- V3Si on AlGaAs2(001): ML-r2SCAN γ_int 0.94 J/m²